At the ML-r2SCAN+rVV10 level, CaMgAs<sub>2</sub>Se<sub>6</sub> in bilayer form (remark: this method failed a lab check) shows a separation work of 0.24 J/m2.
At the ML-r2SCAN+rVV10 level, VCoSe<sub>2</sub> in bilayer form (remark: this method failed a lab check) shows a separation work of 0.37 J/m2.
At the ML-r2SCAN+rVV10 level, CrPS<sub>4</sub> in bilayer form (remark: this method failed a lab check) shows a separation work of 0.25 J/m2.
At the ML-r2SCAN+rVV10 level, ThS<sub>2</sub>Cl<sub>2</sub> in bilayer form (remark: this method failed a lab check) shows a separation work of 0.22 J/m2.
According to ML-r2SCAN+rVV10, bilayer Zr<sub>2</sub>Ni<sub>5</sub> (space group 15) (remark: this method failed a lab check) has a separation work of 0.39 J/m2.
According to ML-r2SCAN+rVV10, FeC<sub>2</sub>S<sub>4</sub> in bilayer form (remark: this method failed a lab check) has a separation work of 0.26 J/m2.
According to ML-r2SCAN+rVV10, Hf<sub>2</sub>AgTe<sub>4</sub> in bilayer form (remark: this method failed a lab check) has a separation work of 0.36 J/m2.
According to ML-r2SCAN+rVV10, MgBe<sub>2</sub>N<sub>2</sub>H<sub>10</sub> in bilayer form (remark: this method failed a lab check) has a separation work of 0.32 J/m2.
At the ML-r2SCAN+rVV10 level, La<sub>2</sub>PCl<sub>2</sub> in bilayer form (remark: this method failed a lab check) shows a separation work of 0.21 J/m2.
According to ML-r2SCAN+rVV10, bilayer BiCrTe3 (remark: this method failed a lab check) has a separation work of 0.31 J/m2.
According to ML-r2SCAN+rVV10, Sb<sub>2</sub>Se<sub>3</sub> in bilayer form (remark: this method failed a lab check) has a separation work of 0.30 J/m2.
At the ML-r2SCAN+rVV10 level, bilayer Na3TeO3(OH) (remark: this method failed a lab check) shows a separation work of 0.33 J/m2.